| formula | symmetry | case | functional | remark | result |
|---|---|---|---|---|---|
| a-As11S31Si18Te40 | - | - | ML-r2SCAN with HSE06's shift | a learned potential made the glass; this method failed a lab check | estimated Tauc gap 0.98 eV |
| orthorhombic O4PaRa2 | Pbam, #55 | - | ML-DFT-r2SCAN | - | shear modulus 36.5 GPa |
| MnRe2Pd2Pt8Au5 | R-3m | - | ML-DFT-r2SCAN | - | mean linear thermal expansion at 300 K 10.7 ppm/K |
| monoclinic La3SbSe2 | C2/m, #12 | - | ML-DFT-r2SCAN | - | plasma frequency 3.73 eV |
| rhombohedral AlCaIn2Pd4 | R-3m, #166 | - | ML-DFT-r2SCAN | - | formation energy -0.69 eV/atom |
| trigonal AlCa2Ga3Ta(0001) slab | P-3m1, #164 | - | ML-r2SCAN+rVV10 | - | work function 2.69 eV |
| GaAl4P5 | Imm2 | - | ML-r2SCAN+rVV10 | - | mean lattice thermal conductivity with one isotope of each element at 300 K by the Boltzmann equation in r2SCAN 46 W/(m K) |
| a-Zr0.59Al0.41O1.795 | - | - | ML-DFT-r2SCAN | a learned potential made the glass | static dielectric constant 17.7 |
| amorphous Sc2O3 on InAlAs2 | - | - | ML-r2SCAN with hybrid band edges | a learned potential made the glass; this method failed a lab check | electron barrier 1.75 eV |
| NbP3Pt2 | Pm | - | ML-r2SCAN+D4 | - | bulk modulus 183 GPa |
| WGe2/In2AsP(110) interface | - | - | ML-DFT-r2SCAN | - | interface energy 1.22 J/m² |
| Y2Ni2Hg | Immm | - | ML-DFT-r2SCAN | - | estimated band gap 0.00 eV |
| Ca4SnS5 | C2/m | - | ML-r2SCAN+rVV10 | - | shear modulus 40.3 GPa |
| triclinic CaCuNiTe3 | P1, #1 | - | ML-r2SCAN+rVV10 | - | estimated band gap 0.00 eV |
| a-In0.39Hf0.33Sn0.21Zr0.07O1.805 | - | - | ML-r2SCAN+rVV10 | a learned potential made the glass | density 7.57 g/cm³ |
| Pt3Mg on amorphous SiO2 | - | - | ML-DFT-r2SCAN | a learned potential made the glass | unrelaxed work of separation 1.05 J/m² |
| a-Ge19Se54Si6Te21 | - | - | ML-r2SCAN+rVV10 | a learned potential made the glass | Young's modulus 14.9 GPa |
| C12H24ITlO6 | R-3 | - | ML-r2SCAN+rVV10 | - | mean electron effective mass 1.78 m_e |
| monoclinic Bi2S3 | C2/m, #12 | Bi-site vacancy, at the defect's most favorable μ limit | ML-r2SCAN+rVV10 with HSE06 band edges | further charges may be stable | formation energy with Fermi level in mid gap 1.19 eV |
| tetragonal Co3Ta(110) slab | I4/mmm, #139 | - | ML-DFT-r2SCAN | - | work function 4.39 eV |
| tetragonal Cd2CuGaS4(001) slab | I-42m, #121 | from the bulk band edges | ML-DFT-r2SCAN | - | ionization energy 4.68 eV |
| monoclinic Ag3CuSTe(101) slab | P21, #4 | - | ML-r2SCAN+rVV10 | - | surface energy 0.47 J/m2 |
| Zn2SiO4 | Pnma | Zn and Si on each other's sites, charge: 0 | ML-DFT-r2SCAN | - | energy to exchange two nearby atoms 3.67 eV |
| a-Al0.82La0.18O1.5 | - | - | ML-DFT-r2SCAN | a learned potential made the glass | formation energy -3.25 eV/atom |